compound	space group	system	functional	remark	result
Br<sub>6</sub>CaK<sub>2</sub>Mn	R-3	-	ML-hybrid DFT (HSE06)	-	estimated E<sub>gap</sub> 5.11 eV
largely disordered Ga<sub>3</sub>Al–a-Al<sub>2</sub>O<sub>3</sub> interface, with 4.5 O/nm² at the interface	-	-	ML-DFT (r2SCAN)	a learned potential made the glass; this method failed a lab check	effective work function (EWF) 4.16 eV
GaN(0001)–Ta<sub>3</sub>B<sub>4</sub> interface	-	-	ML-r²SCAN with HSE06 band edges	this method failed a lab check	n-SBH 1.34 eV
non-crystalline In<sub>2</sub>O<sub>3</sub>-ZnO-Al<sub>2</sub>O<sub>3</sub>-Ga<sub>2</sub>O<sub>3</sub> (37.4 mol% ZnO, 12.2 mol% Al<sub>2</sub>O<sub>3</sub> and 8.9 mol% Ga<sub>2</sub>O<sub>3</sub>, balance In<sub>2</sub>O<sub>3</sub>)	-	-	ML-r²SCAN+rVV10	a learned potential made the glass	formation energy -1.98 eV/atom
AuHf–a-HfO<sub>2</sub> interface	-	-	ML-DFT (r2SCAN)	a learned potential made the glass; this method failed a lab check	effective work function (EWF) 3.55 eV
IIrO<sub>6</sub>Rb	P312	paired I-on-Ir and Ir-on-I antisites, charge: 0	ML-DFT (r2SCAN)	-	swap energy ΔE<sub>swap</sub> for two nearby atoms 1.73 eV
As<sub>2</sub>CsGaK<sub>5</sub>Rb	C2/m	-	ML-DFT (r2SCAN)	-	estimated E<sub>gap</sub> 0.00 eV
non-crystalline Si<sub>0.6</sub>Y<sub>0.4</sub>O<sub>x</sub>N<sub>y</sub> (N/(N+O) = 0.29)	-	-	ML-DFT (r2SCAN)	a learned potential made the glass	estimated electronic gap counting tail states 3.64 eV